Surrogate-model predictions for possibly hypothetical materials:

formula  symmetry  functional  remark  result
Er$_{5}$Si$_{3}$/GaN(10$\bar{1}$0) Schottky junction  -  ML-r2SCAN with HSE06 band edges  this method failed a lab check; 4f levels left out  electron injection barrier 0.76 eV
Er$_{3}$Si$_{5}$/4H-SiC(000$\bar{1}$) Schottky junction  -  ML-DFT (r2SCAN)  -  interfacial energy per unit area (γ$_{int}$) 1.36 J/m^2
Cs$_{2}$NbVS$_{5}$(20$\bar{3}$) surface  Cm  ML-RPBE  -  DFT-RPBE adsorption energy E$_{ads}$ of S 0.13 eV
SmBi$_{2}$O$_{4}$Cl  P4/mmm  ML-DFT (r2SCAN)  -  bulk modulus B 76 GPa